{"compound": "Au₆₆P₂₈Al₆ metallic glass", "method": "ML-r2SCAN", "remark": "a learned potential made the glass", "formation energy [eV/atom]": -0.10}
{"compound": "a-Mg₅₂Se₂₃Ga₁₈P₇", "method": "ML-r2SCAN+rVV10", "remark": "a learned potential made the glass", "formation energy [eV/atom]": -0.66}
{"compound": "amorphous Nb83Mg17 oxide", "method": "ML-r2SCAN+rVV10", "remark": "a learned potential made the glass", "formation energy [eV/atom]": -2.87}
{"compound": "a-La₂O₃–MgO–HfO₂ (33.3 mol% La₂O₃, 34.7 mol% MgO, 32 mol% HfO₂)", "method": "ML-r2SCAN+rVV10", "remark": "a learned potential made the glass", "formation energy [eV/atom]": -3.54}
{"compound": "amorphous Hf42Ta25Si23Cu10 oxide", "method": "ML-r2SCAN+rVV10", "remark": "a learned potential made the glass", "formation energy [eV/atom]": -3.19}
{"compound": "amorphous Ag67Ga33 oxide", "method": "ML-r2SCAN+rVV10", "remark": "a learned potential made the glass", "formation energy [eV/atom]": -1.15}
{"compound": "a-Se₅₅Al₂₉Ge₁₆", "method": "ML-r2SCAN+rVV10", "remark": "a learned potential made the glass", "formation energy [eV/atom]": -0.68}
{"compound": "a-C₃₉H₇Si₅₄ (density 2.341 g/cm³)", "method": "ML-r2SCAN+rVV10", "remark": "a learned potential made the glass", "formation energy [eV/atom]": 0.27}
{"compound": "a-Ti₈₅H₁₅ (density 2.535 g/cm³)", "method": "ML-r2SCAN+rVV10", "remark": "a learned potential made the glass", "formation energy [eV/atom]": 0.09}
{"compound": "amorphous Ta72Y21Hf7 oxide", "method": "ML-r2SCAN+rVV10", "remark": "a learned potential made the glass", "formation energy [eV/atom]": -3.25}
{"compound": "a-Ta₂O₅-GeO₂-Ga₂O₃ (molar ratio 71.2:19.8:9)", "method": "ML-r2SCAN+rVV10", "remark": "a learned potential made the glass", "formation energy [eV/atom]": -2.82}
{"compound": "amorphous Zr47B40Nb13", "method": "ML-r2SCAN", "remark": "a learned potential made the glass", "formation energy [eV/atom]": -0.32}
{"compound": "a-In₂O₃-Ga₂O₃-SnO₂ (molar ratio 71.2:21.2:7.7)", "method": "ML-r2SCAN+rVV10", "remark": "a learned potential made the glass", "formation energy [eV/atom]": -1.82}
{"compound": "a-P₅₈Ir₂₃Ta₁₁Ga₈", "method": "ML-r2SCAN", "remark": "a learned potential made the glass", "formation energy [eV/atom]": -0.44}
{"compound": "amorphous C62Mg38 oxynitride with 48% N", "method": "ML-r2SCAN+rVV10", "remark": "a learned potential made the glass", "formation energy [eV/atom]": -1.67}
{"compound": "Fe₄₇B₃₂Hf₁₄Zr₇ metallic glass", "method": "ML-r2SCAN", "remark": "a learned potential made the glass", "formation energy [eV/atom]": -0.15}
{"compound": "Fe₅₂Ta₃₀Ti₁₈ metallic glass", "method": "ML-r2SCAN", "remark": "a learned potential made the glass", "formation energy [eV/atom]": 0.10}
{"compound": "a-Hf₀.₅₇La₀.₄₃O₁.₂₈N₀.₃₄", "method": "ML-r2SCAN+rVV10", "remark": "a learned potential made the glass", "formation energy [eV/atom]": -3.29}
{"compound": "a-N₇₉Al₈Si₈Co₅", "method": "ML-r2SCAN", "remark": "a learned potential made the glass", "formation energy [eV/atom]": -0.54}
{"compound": "a-Al₂O₃–BaO–SiO₂ (41.8 mol% Al₂O₃, 32.6 mol% BaO, 25.5 mol% SiO₂)", "method": "ML-r2SCAN+rVV10", "remark": "a learned potential made the glass", "formation energy [eV/atom]": -3.23}
{"compound": "a-Al₂O₃–ZrO₂–HfO₂ (36.1 mol% Al₂O₃, 38.1 mol% ZrO₂, 25.9 mol% HfO₂)", "method": "ML-r2SCAN+rVV10", "remark": "a learned potential made the glass", "formation energy [eV/atom]": -3.46}
{"compound": "amorphous Ag21Ge11Si9Ga59", "method": "ML-r2SCAN+rVV10", "remark": "a learned potential made the glass", "formation energy [eV/atom]": 0.18}
{"compound": "amorphous Si67B22Al11 oxynitride with 16% N", "method": "ML-r2SCAN+rVV10", "remark": "a learned potential made the glass", "formation energy [eV/atom]": -2.54}
{"compound": "a-ZnO–In₂O₃–SnO₂–HfO₂ (77.9 mol% ZnO, 5.3 mol% In₂O₃, 8.4 mol% SnO₂, 8.4 mol% HfO₂)", "method": "ML-r2SCAN+rVV10", "remark": "a learned potential made the glass", "formation energy [eV/atom]": -1.83}
{"compound": "a-Sb₄₀Ge₃₆Se₂₄", "method": "ML-r2SCAN+rVV10", "remark": "a learned potential made the glass", "formation energy [eV/atom]": 0.04}
{"compound": "a-Si₀.₈Al₀.₁₅In₀.₀₅O₁.₇₆N₀.₀₉", "method": "ML-r2SCAN+rVV10", "remark": "a learned potential made the glass", "formation energy [eV/atom]": -2.81}
{"compound": "a-In₂O₃–SiO₂–B₂O₃ (48.4 mol% In₂O₃, 36.1 mol% SiO₂, 15.6 mol% B₂O₃)", "method": "ML-r2SCAN+rVV10", "remark": "a learned potential made the glass", "formation energy [eV/atom]": -2.21}
{"compound": "a-La₂O₃–SiO₂ (58.7 mol% La₂O₃, 41.3 mol% SiO₂)", "method": "ML-r2SCAN+rVV10", "remark": "a learned potential made the glass", "formation energy [eV/atom]": -3.59}
{"compound": "a-Te₆₈In₃₂", "method": "ML-r2SCAN+rVV10", "remark": "a learned potential made the glass", "formation energy [eV/atom]": -0.23}
{"compound": "a-WO₃–Ta₂O₅–Sc₂O₃–TiO₂ (74.9 mol% WO₃, 11.7 mol% Ta₂O₅, 5.3 mol% Sc₂O₃, 8.2 mol% TiO₂)", "method": "ML-r2SCAN+rVV10", "remark": "a learned potential made the glass", "formation energy [eV/atom]": -2.55}
{"compound": "a-Al₂O₃–SrO–GeO₂ (31.6 mol% Al₂O₃, 52.6 mol% SrO, 15.8 mol% GeO₂)", "method": "ML-r2SCAN+rVV10", "remark": "a learned potential made the glass", "formation energy [eV/atom]": -3.07}
{"compound": "amorphous silicon aluminum boron zinc oxynitride (Si₀.₄₄Al₀.₂₉B₀.₁₇Zn₀.₁O₁.₄₅₄N₀.₁₄₄)", "method": "ML-r2SCAN+rVV10", "remark": "a learned potential made the glass", "formation energy [eV/atom]": -2.65}